Output of a DFT surrogate for materials that may not exist:

When an Ag(001) coating on rock salt-structured NbN(110) is calculated with ML-r²SCAN+rVV10 (remark: this method failed a lab check), the work of adhesion (capped at twice the metal surface energy) is 2.1 J m⁻². We ran ML-r²SCAN+rVV10 on a Na(110) coating on scheelite-structured SrMoO₄(001) (remark: this method failed a lab check) and found that its work of adhesion (capped at twice the metal surface energy) is 0.44 J m⁻². When AgMg(110) on TiO2-ended SrTiO3(001) (cubic perovskite structure) is calculated with ML-r²SCAN+rVV10 (remark: this method failed a lab check), the work of adhesion (capped at twice the metal surface energy) is 1.3 J m⁻². When an Ir(111) coating on rutile-structured OsO₂(110) is calculated with ML-r²SCAN+rVV10 (remark: this method failed a lab check), the work of adhesion (capped at twice the metal surface energy) is 2.2 J m⁻². When an Ag(001) coating on spinel-structured ZnAl₂O₄(001) is calculated with ML-r²SCAN+rVV10 (remark: this method failed a lab check), the work of adhesion (capped at twice the metal surface energy) is 0.7 J m⁻². When a W(110) coating on berlinite-structured GaPO₄(011̄2) is calculated with ML-r²SCAN+rVV10 (remark: this method failed a lab check), the work of adhesion (capped at twice the metal surface energy) is 1.8 J m⁻². We ran ML-r²SCAN+rVV10 on Rh(001) on HfN(110) (rock salt structure) (remark: this method failed a lab check) and found that its work of adhesion (capped at twice the metal surface energy) is 4.7 J m⁻². When a Pt(001) coating on orthorhombic perovskite-structured YAlO₃(100) is calculated with ML-r²SCAN+rVV10 (remark: this method failed a lab check), the work of adhesion (capped at twice the metal surface energy) is 1.6 J m⁻². When an AgMg(110) coating on scheelite-structured SrMoO₄(112) is calculated with ML-r²SCAN+rVV10 (remark: this method failed a lab check), the work of adhesion (capped at twice the metal surface energy) is 0.8 J m⁻². We ran ML-r²SCAN+rVV10 on an Os(0001) coating on rock salt-structured LiF(001) (remark: this method failed a lab check) and found that its work of adhesion (capped at twice the metal surface energy) is 0.41 J m⁻². When a Pt(001) coating on C40-structured TaSi₂(0001) is calculated with ML-r²SCAN+rVV10 (remark: this method failed a lab check), the work of adhesion (capped at twice the metal surface energy) is 5 J m⁻². When a Ta(110) coating on Pt-terminated delafossite-structured PtCoO₂(0001) is calculated with ML-r²SCAN+rVV10 (remark: this method failed a lab check), the work of adhesion (capped at twice the metal surface energy) is 5 J m⁻². We ran ML-r²SCAN+rVV10 on a Ni(001) coating on andalusite-structured Al₂SiO₅(101) (remark: this method failed a lab check) and found that its work of adhesion (capped at twice the metal surface energy) is 1.2 J m⁻². We ran ML-r²SCAN+rVV10 on a Na(110) coating on orthorhombic perovskite-structured NaTaO₃(010) (remark: this method failed a lab check) and found that its work of adhesion (capped at twice the metal surface energy) is 0.47 J m⁻². When Bi(0001) on LiTaO3(11−20) (lithium niobate structure) is calculated with ML-r²SCAN+rVV10 (remark: this method failed a lab check), the work of adhesion (capped at twice the metal surface energy) is 0.35 J m⁻². We ran ML-r²SCAN+rVV10 on a Li(110) coating on TiO₂(101) (rutile type) (remark: this method failed a lab check) and found that its work of adhesion (capped at twice the metal surface energy) is 1.2 J m⁻². We ran ML-r²SCAN+rVV10 on Cu(001) on Y-ended YB2(0001) (aluminium diboride structure) (remark: this method failed a lab check) and found that its work of adhesion (capped at twice the metal surface energy) is 3.1 J m⁻². We ran ML-r²SCAN+rVV10 on a K(110) coating on valentinite-structured Sb₂O₃(100) (remark: this method failed a lab check) and found that its work of adhesion (capped at twice the metal surface energy) is 0.19 J m⁻². We ran ML-r²SCAN+rVV10 on a Nb(110) coating on molybdenum disilicide-structured MoSi₂(110) (remark: this method failed a lab check) and found that its work of adhesion (capped at twice the metal surface energy) is 4.6 J m⁻². We ran ML-r²SCAN+rVV10 on an Ag(001) coating on Ti-terminated aluminium diboride-structured TiB₂(0001) (remark: this method failed a lab check) and found that its work of adhesion (capped at twice the metal surface energy) is 2.6 J m⁻². When a Ni(111) coating on W5Si3-structured W₅Si₃(101) is calculated with ML-r²SCAN+rVV10 (remark: this method failed a lab check), the work of adhesion (capped at twice the metal surface energy) is 4.4 J m⁻². We ran ML-r²SCAN+rVV10 on a La(001) coating on TiSi₂(111) (C49 type) (remark: this method failed a lab check) and found that its work of adhesion (capped at twice the metal surface energy) is 1.7 J m⁻². When a V(110) coating on berlinite-structured GaPO₄(011̄2) is calculated with ML-r²SCAN+rVV10 (remark: this method failed a lab check), the work of adhesion (capped at twice the metal surface energy) is 2.4 J m⁻². When a Pd(111) coating on orthorhombic perovskite-structured LaInO₃(100) is calculated with ML-r²SCAN+rVV10 (remark: this method failed a lab check), the work of adhesion (capped at twice the metal surface energy) is 1.6 J m⁻². When a CuZn(110) coating on SiO₂(111) (α-cristobalite type) is calculated with ML-r²SCAN+rVV10 (remark: this method failed a lab check), the work of adhesion (capped at twice the metal surface energy) is 0.6 J m⁻². When Ga(010) on In2O3(0001) (corundum structure) is calculated with ML-r²SCAN+rVV10 (remark: this method failed a lab check), the work of adhesion (capped at twice the metal surface energy) is 1.5 J m⁻². We ran ML-r²SCAN+rVV10 on a Cu(001) coating on Al-terminated aluminium diboride-structured AlB₂(0001) (remark: this method failed a lab check) and found that its work of adhesion (capped at twice the metal surface energy) is 3.2 J m⁻². We ran ML-r²SCAN+rVV10 on a Cu₃Au(111) coating on rock salt-structured LiCl(110) (remark: this method failed a lab check) and found that its work of adhesion (capped at twice the metal surface energy) is 0.5 J m⁻². When a TiAl(101) coating on Mo-terminated rhombohedral MoB2-structured MoB₂(0001) is calculated with ML-r²SCAN+rVV10 (remark: this method failed a lab check), the work of adhesion (capped at twice the metal surface energy) is 4.2 J m⁻². We ran ML-r²SCAN+rVV10 on CuAu(101) on Al-ended LiAlO2(101) (γ-LiAlO2 structure) (remark: this method failed a lab check) and found that its work of adhesion (capped at twice the metal surface energy) is 1.1 J m⁻². We ran ML-r²SCAN+rVV10 on a Ba(110) coating on Hf-terminated orthorhombic perovskite-structured SrHfO₃(010) (remark: this method failed a lab check) and found that its work of adhesion (capped at twice the metal surface energy) is 0.8 J m⁻². We ran ML-r²SCAN+rVV10 on a Pt₃Sn(111) coating on rock salt-structured ZrN(110) (remark: this method failed a lab check) and found that its work of adhesion (capped at twice the metal surface energy) is 3.3 J m⁻².